Estimates, from a fitted model

Each compound, then its ML-estimated C11 [GPa]
Sm0.95Gd0.05 59
TeS2 (Fm-3m) 32
YGa3 120
Ag0.9Cd0.1 130
CsK3Cr2O8 50
FeSi3AsO10 130
RbAsO3 52
LiCdH3 61